- Zn0.375Cd0.625Se/Al0.375Ga0.625Sb on GaSb(001): ML-HSE06+SOC (remark: this method failed a lab check) valence-band edge of Zn$_{0.375}$Cd$_{0.625}$Se above that of Al$_{0.375}$Ga$_{0.625}$Sb -1.24 eV
- CaMgRh2O5 [P63/mmc]: ML-r²SCAN and HSE06 static dielectric constant 12.7
- InMo(PO$_{4}$)$_{3}$ (01$\bar{1}$2) surface [R$\bar{3}$]: ML-r²SCAN ionisation energy 8.23 eV
- PrMoO$_{4}$Br (10$\bar{1}$) surface [P$\bar{1}$], from the bulk band edges: ML-HSE (remark: 4f levels left out) ionisation energy 7.79 eV
- Mg$_{2}$Ti$_{9}$PW$_{3}$Se$_{25}$ [P$\bar{6}$m2], Ti_W–W_Ti double antisite, charge: 0: ML-r²SCAN+rVV10 site-exchange energy for two neighboring atoms -0.09 eV
- magnesium selenite [C2/c]: ML-HSE ε$_{∞}$ 3.06
- Ni$_{4}$RhGa [P4$_{2}$/nmc]: ML-r²SCAN intrinsic resistivity at 300 K 11.0 uOhm cm
- rutile RuO$_{2}$ (100)/monoclinic Pb$_{2}$O$_{3}$ (10$\bar{1}$): ML-r²SCAN+rVV10 with HSE06 band edges (remark: this method failed a lab check) electron injection barrier 0.42 eV
- Cu2HgTiTe4 [P-42m]: ML-r²SCAN estimated band gap E$_{g}$ 0.79 eV
- Mo$_{3}$Os deposited on InP (110): ML-r²SCAN interfacial energy per unit area (γ$_{int}$) 1.05 J/m²
- amorphous SiO$_{2}$-MgO-TiO$_{2}$ (38 mol% MgO and 11 mol% TiO$_{2}$, balance SiO$_{2}$): an ML model of a learned potential mass density ρ$_{m}$ 2.64 g/cm3
- AcZnAsO (101) surface [P4/nmm], from the bulk band edges: ML-HSE ionisation energy 3.80 eV
- In2GaBTe4 [I-4], N on Te's site: ML-DD-RSH-CAM (remark: further charges may be stable) (0/1−) acceptor level above the valence band 0.00 eV
- Si0.625Ge0.375/GaAs0.5625Sb0.4375 on GaAs0.75Sb0.25(110): ML-HSE06+SOC (remark: this method failed a lab check) valence-band edge of Si$_{0.625}$Ge$_{0.375}$ above that of GaAs$_{0.5625}$Sb$_{0.4375}$ -0.19 eV
- K$_{3}$IrO$_{4}$ [P2/c]: ML-r²SCAN K$_{0}$ 47.3 GPa
- Sr$_{3}$ZrSe$_{5}$ (101) surface [Pmma], from the bulk band edges: ML-r²SCAN+rVV10 ionisation energy 4.72 eV